compound & symmetry & case & method & result \\
\hline
Hg₇Cd₈MoTe₈S₈ & P1 & - & ML-r²SCAN+rVV10 & atomisation energy per atom 2.37 eV/atom \\
ZnAl₂Se₂S₂ & Pm & at 300 K & ML-r²SCAN & constant-volume volumetric heat capacity ρc_v 1.61 MJ/(m³ K) \\
Zr₂FeNiSb₂ & R3m & - & ML-r²SCAN & predicted minimum direct band gap with spin-orbit coupling 1.27 eV \\
film of cubic ZrO₂ (110) on tetragonal SnO₂ (110) & - & - & ML-r²SCAN+rVV10 & interface dipole potential -2.00 eV \\